Zr-W-Sn compound Zr$_{2}$W$_{3}$Sn [P4$_{3}$32, #212], (210) slab by ML-r²SCAN -> E$_{vac}$ − E$_{F}$ 3.96 eV
calcium bismuth vanadium oxide (Ca$_{2}$BiVO$_{6}$) [Cmc2$_{1}$, #36], lanthanum dopant on a calcium site by ML-HSE (remark: further charges may be stable) -> transition level ε(+1/0) measured from the VBM 3.02 eV
Ga$_{2}$CoSi$_{2}$Rh$_{3}$ [P4/mmm, #123] by ML-r²SCAN -> estimated E$_{gap}$ 0.00 eV
scandium hafnium nitride (Sc$_{3}$Hf$_{2}$N$_{4}$) [Cmm2, #35] by ML-r²SCAN -> estimated E$_{gap}$ 0.00 eV
a-In$_{0.36}$Te$_{0.3}$Sn$_{0.2}$B$_{0.14}$O$_{1.75}$ by ML-r²SCAN+rVV10 (remark: a learned potential made the glass) -> ΔE$_{form}$ -1.72 eV per atom
ZnSiS$_{3}$ [Ibam, #72], (100) slab, from the bulk band edges by ML-r²SCAN -> ionisation energy 6.46 eV
R-3m Pt3Te4(0001) on I-42d AgAlSe2(101) by ML-r²SCAN+rVV10 (remark: this method failed a lab check) -> W$_{sep}$ 0.35 J m⁻²
Ba3NiO4 [Cmmm], (201) surface by ML-RPBE -> RPBE adsorption energy of C 3.78 eV
BaLa$_{3}$SbTe$_{3}$ [R3m, #160] by ML-r²SCAN+rVV10 -> bulk modulus B$_{0}$ 50.8 GPa
Sc$_{2}$GeTe [Cmcm, #63] by ML-r²SCAN -> bulk modulus B$_{0}$ 71 GPa
lutetium tungsten oxide (Lu$_{2}$WO$_{6}$) [I$\bar{4}$2m, #121] by ML-r²SCAN (remark: without LO-TO splitting) -> maximum zone-center phonon frequency (no LO-TO splitting) 919 1/cm
barium lanthanum aluminum oxide (Ba$_{2}$LaAlO$_{5}$) [P$\bar{1}$, #2] by ML-r²SCAN+rVV10 -> effective hole mass 4.1 m₀
rubidium gadolinium scandium sulfide (Rb$_{2}$GdScS$_{4}$) [P$\bar{3}$m1, #164] by ML-r²SCAN+rVV10 -> bulk modulus B$_{0}$ 51.2 GPa
PdBi2 on GaN(10-10) by ML-r²SCAN with HSE06 band edges (remark: this method failed a lab check) -> n-type barrier height 1.22 eV
K2Sc2NpSe6 [C2/m], Se vacancy by ML-HSE (remark: further charges may be stable) -> acceptor ionization energy (0/-1) 2.23 eV
SrAlSiH [P3m1, #156] by ML-r²SCAN -> static relative permittivity 18.0
K$_{3}$Sb(10$\bar{1}$0) [P6$_{3}$/mmc]/BaSrTi$_{2}$O$_{6}$(110) [I4mm] [perovskite (100)] heterointerface by ML-r²SCAN+rVV10 with HSE06 band edges -> valence band offset E$_{v}$(K$_{3}$Sb) − E$_{v}$(BaSrTi$_{2}$O$_{6}$) 3.01 eV
FeTl2GeS4 [P1] by ML-HSE -> estimated E$_{gap}$ 2.21 eV
barium calcium bismuth oxide (Ba$_{2}$Ca$_{5}$Bi$_{3}$O$_{2}$) [I4/mmm, #139] by ML-r²SCAN+rVV10 -> unscreened plasma frequency 1.68 eV
Ca$_{4}$Ta$_{4}$NbGaO$_{18}$ [P$\bar{1}$, #2], (11$\bar{1}$) slab by ML-r²SCAN -> γ$_{surf}$ 1.05 J m⁻²
Ce$_{2}$Mg$_{3}$ScCu$_{3}$Se$_{3}$S$_{6}$ [Pnma, #62], (102) slab by ML-r²SCAN -> γ$_{surf}$ 0.63 J m⁻²
Sn(101)/1L BiOI junction by ML-r²SCAN+rVV10 with HSE06 band edges (remark: this method failed a lab check) -> n-type barrier height -0.37 eV
TiN(110)/1L PbI$_{2}$ junction by ML-r²SCAN+rVV10 -> ideal work of separation (unrelaxed) 1.61 J m⁻²
Ti12MnC6 [R-3], (10-11) surface by ML-r²SCAN -> E$_{vac}$ − E$_{F}$ 3.61 eV